| Formula | Space group | Theory | Remark | Highest Γ-point phonon frequency [1/cm] |
|---|---|---|---|---|
| BiGa3O6 | Pcca, #54 | ML-DFT (r2SCAN) | without LO-TO splitting | 830 |